Learned estimates of DFT results for possibly hypothetical materials:

Within ML-r2SCAN, Rb4BaSr3As4O12 (P3) is found to have an ε_elec from r2SCAN of 3.03.